Estimates from a network trained on simulations for possibly hypothetical materials:

With ML-r2SCAN, we obtain for BaSr8LaMg2 (P-31m, No. 162) a plasma frequency of 1.6 eV.
Calculations on MnRhSb6 (Pn-3, No. 201) with ML-r2SCAN yield a plasma frequency of 1.9 eV.
With ML-r2SCAN, we obtain for Ce3Rh2Ge2 (Pbcm, No. 57) a plasma frequency of 1.1 eV.
Calculations on Sn4RhAg2Ga (R-3m, No. 166) with ML-r2SCAN yield a plasma frequency of 5.8 eV.
Calculations on IrTi3Se6 (R-3) with ML-r2SCAN yield a plasma frequency of 2.3 eV.
With ML-r2SCAN+rVV10, we obtain for Ba4AsS2 (Cmcm, No. 63) a plasma frequency of 0.4 eV.
Calculations on Zr5Zn (P4/mmm, No. 123) with ML-r2SCAN yield a plasma frequency of 3.9 eV.
Calculations on Fr2SrF (P41) with ML-r2SCAN+rVV10 yield a plasma frequency of 1.6 eV.
With ML-r2SCAN, we obtain for MgCo4Sb2 (P42/mnm) a plasma frequency of 3.0 eV.
Calculations on SnTaSe2 (P63/mmc, No. 194) with ML-r2SCAN, from the Fermi surface yield a mean plasma frequency of 4.1 eV.
With ML-r2SCAN, we obtain for Ga10FeCu12Pd12Au3 (P4/mmm, No. 123) a plasma frequency of 4.7 eV.
With ML-r2SCAN, we obtain for Sr6PdAu2N (P21/c, No. 14) a plasma frequency of 1.9 eV.